Machine-learning estimates, not calculations

According to ML-predicted HSE06, the Mg_In-Si_P complex in zinc-blende InP has a binding energy of the neutral pair of 0.09 eV.

According to ML-estimated HSE06, Li in an interstitial position complexed with a substitutional vanadium impurity in diamond-cubic germanium (remark: shallow levels aren't counted) has a (0/+2) defect level above the top of the valence band of 0.07 eV.

According to surrogate HSE06, a nearest-neighbor pair of a Si_La substitution and beryllium in place of one lanthanum atom in hexagonal La2O3 (space group P-3m1) has a fixed-charge binding energy for Be_La(-3) + Si_La(-1) → Be_La–Si_La(-4) of 0.51 eV.

According to ML-HSE06, an extra O atom between lattice sites paired with Sn on the Al sublattice at nearest-neighbour distance in corundum (Al2O3) has a stabilization energy of the pair in Sn_Al(-1) + O_i(-2) → Sn_Al–O_i(-3) of 0.12 eV.

According to ML-estimated HSE, zirconium-site lithium neighboring a vanadium interstitial defect in monoclinic ZrO$_2$ (remark: shallow levels aren't counted) has a transition level above valence band (-2/-3) of 4.9 eV.

At the estimated HSE06 level, the Al_Ce substitutional defect immediately neighbouring the Sc-on-Ce substitution in fluorite CeO2 (remark: shallow levels aren't counted) shows a thermodynamic charge transition level (0/-2) from the valence band of 1.22 eV.

At the ML-r2SCAN level, La migration by the interstitial mechanism in SnO (space group P4/nmm) (tetragonal, charge +3) shows an activation energy for migration of 1.06 eV.

At the ML-estimated HSE06 level, Cu on Zr's site next to a vacancy of Zr in HfZrO4 (space group Pc) (an ordered alloy) shows a binding energy (positive if they attract) (Cu_Zr(-2) + v_Zr(-3) → Cu_Zr–v_Zr(-5)) of 0.36 eV.

At the surrogate r2SCAN level, the +1 state of vacancy-assisted As on Zn sites (with V_Zn) in ZnSe (space group F-43m) (zinc-blende) shows a migration barrier of 2.03 eV.

According to ML-estimated HSE06, a nearest-neighbor pair of P on the B site and Al on the B site in bulk hexagonal BN (remark: shallow levels aren't counted) has a 0/-1 thermodynamic level (from VBM) of 4.85 eV.

According to ML-predicted HSE06, Mo substituting for Hf next to a Sc_Hf substitution in monoclinic HfO2 has a complex binding energy, Mo_Hf(+2) + Sc_Hf(0) → Mo_Hf–Sc_Hf(+2) of 0.13 eV.

At the ML-predicted HSE06 level, an indium atom occupying a gallium site next to a Cl_i interstitial in zinc-blende GaP (space group F-43m) (remark: shallow levels aren't counted) shows an energy of the 0/-1 transition below the conduction band bottom of 1.14 eV.

At the surrogate HSE06 level, the 1NN complex of Sn substituting for C with substitutional Cl on the C site in diamond shows a pair binding energy at total charge -2 of 2.97 eV.

According to surrogate HSE06, interstitial Sb diffusion in Si3N4 (space group P63/m) (β-phase, charge +3) has a migration barrier of 0.36 eV.

According to estimated HSE06, substitutional K on the Zn sublattice next to Sr in place of one Zn atom in zinc-blende ZnS (space group F-43m) has a binding energy for K_Zn(+1) + Sr_Zn(0) → K_Zn–Sr_Zn(+1) of 0.29 eV.

According to surrogate HSE06, a single Be atom replacing Ga immediately neighbouring Na on the Ga sublattice in zinc-blende GaAs has a binding energy of the pair in charge state -1 of 0.27 eV.